Surrogate-model predictions

InGaZnO4 (space group P2/m), F_O-Y_In pair, an ordered alloy | estimated HSE06 | charge-neutral pair binding energy 0.14 eV